ML-r2SCAN+rVV10 gives Au(001) on Al-ended Nb2AlC(0001) (211 MAX structure) (remark: this method failed a lab check) a work of separation of 3.51 J m-2.
ML-r2SCAN gives the (010) surface of AlHgW4Se4S4 [P-1] a surface energy per unit area of 0.20 J m-2.
ML-r2SCAN with HSE06 band edges gives the point defect Co_Ge in Ca4Sr3BaGe4 [Imm2] (defect formation energy minimized over growth conditions) (remark: further charges may be stable) a ΔH_f (E_F = E_VBM + E_g/2) of 1.43 eV.
ML-HSE06 predicts that the point defect Al_Zr in zirconium silicate [I41/amd] (remark: further charges may be stable) has a (0/−) acceptor level above the valence band of 0.82 eV.
ML-HSE06 predicts that BaLi2GeSeO3 [Cm] has an estimated bandgap of 4.22 eV.
an ML model of a dielectric-dependent hybrid + spin-orbit coupling gives β-Al0.25In0.25Ga1.5O3/β-Al1.25Ga0.75O3 on β-Al0.25In0.25Ga1.5O3(010) (remark: this method failed a lab check) an E_v(β-Al0.25In0.25Ga1.5O3) - E_v(β-Al1.25Ga0.75O3) of 0.07 eV.
ML-r2SCAN on a learned potential's paths gives O diffusion via vacancies in Ca3Ba2O5 [P21212] (ion charge: 2, path: the easiest) an activation barrier for hopping of 0.78 eV.
ML-r2SCAN predicts that GaNbMn2 [Fm-3m] has an enthalpy of formation of -0.18 eV/atom.
ML-r2SCAN gives an OsB2 contact to CdTe (110) an interface energy E_int of 1.71 J m-2.
ML-r2SCAN with HSE06 band edges gives the point defect Mg_Ra in MgRa3Sb2O9 [P63/mmc] (remark: further charges may be stable) a (+/0) donor level above the valence band of 0.64 eV.
ML-r2SCAN+U gives BiFe4K2F15 [P42/mcm] an enthalpy of formation of -2.70 eV/atom.
ML-r2SCAN+rVV10 predicts that a Pb (111)/M′-fergusonite-structured YTaO4 (−111) stack (remark: this method failed a lab check) has a work of separation of 0.38 J m-2.
ML-r2SCAN+rVV10 with HSE06 band edges predicts that the Pb (110)/single-layer HfS2 contact (remark: this method failed a lab check) has a φ_Bn of 0.24 eV.
ML-r2SCAN gives SmTl [Pm-3m] an enthalpy of formation of -0.51 eV/atom.
ML-HSE06 gives the MoLa6O12(0001) surface [R-3] (from the bulk band edges) an ionisation energy of 6.36 eV.
ML-r2SCAN predicts that the point defect V_S^0 in Ni4Sr6Ba3S21N2 [P-3m1] (in the sulfur-rich limit) has an E_f of 0.31 eV.
ML-r2SCAN predicts that the Sr3H2As4(10-1) surface [C2/m] has a work function of 3.60 eV.
ML-r2SCAN predicts that the Ga2PtSrGe(001) surface [Imm2] has a work function of 2.61 eV.
ML-r2SCAN+rVV10 predicts that the (Te_Y + Y_Te) defect complex in V6YTe8 [R-3] (charge: 0) has a formation energy of a close antisite pair of 3.62 eV.
ML-r2SCAN predicts that CrNb/a-ZrO2 (remark: a learned potential made the glass; this method failed a lab check) has an effective work function of 3.91 eV.
ML-r2SCAN+rVV10 predicts that glassy P75H18Mo7 (density 2.346 g/cm³) (remark: a learned potential made the glass) has a formation energy of 0.09 eV/atom.
ML-r2SCAN gives Gd2Sr3Ge4O14 [P-1] (at a temperature of 300 K) a lattice thermal conductivity κ_l in the absence of isotopic disorder of 1.77 W/(m·K).
ML-r2SCAN, quasi-harmonic to first order gives TiV [P21/m] a r²SCAN orientation-averaged coefficient of linear thermal expansion at 300 K of 8.9 ppm/°C.
ML-r2SCAN+rVV10 with HSE06 band edges predicts that Fm-3m Rh(100) on Fm-3m Mg2Si(110) (remark: this method failed a lab check) has a φ_Bn of 0.16 eV.
ML-r2SCAN+rVV10 with HSE06 band edges gives a tetragonal Ba3SiO5 (112)/rhombohedral Al2O3 (0001) heterostructure an E_v(Ba3SiO5) - E_v(Al2O3) of 2.27 eV.
ML-r2SCAN+U predicts that Mn2ScO5 [Pbam] has an enthalpy of formation of -2.60 eV/atom.
ML-r2SCAN+rVV10 gives Pd(111) on Ta2Si(101) (CuAl2 structure) (remark: this method failed a lab check) a work of separation of 4.88 J m-2.
ML-r2SCAN predicts that Ti2PoO6 [C2/c] has an estimated bandgap of 2.74 eV.
ML-r2SCAN on a learned potential's paths gives Sr migration by the vacancy mechanism in Sr2Co2O5 [P21/c] (charge: 2, path: the easiest) an activation barrier for hopping of 1.38 eV.
ML-r2SCAN gives rhombohedral vanadium(III) sulfate an elastic shear modulus of 40.9 GPa.
ML-r2SCAN+rVV10 with HSE06 band edges gives the point defect Zn_Mo in molybdenum dioxide [R3m] (remark: further charges may be stable) a (0/−) acceptor level above the valence band of 0.43 eV.
ML-HSE06 predicts that CaGeI4 [C2/m] has a high-frequency relative permittivity of 5.05.